## Mg(0001) on a TaN-terminated TaN(11−21) (ε-TaN type) substrate
ML-r2SCAN+rVV10 results
interface spacing: 1.98 Å

## Sb(0001) on a rutile-structured SnO2(101) substrate
ML-r2SCAN+rVV10 results
interface spacing: 2.07 Å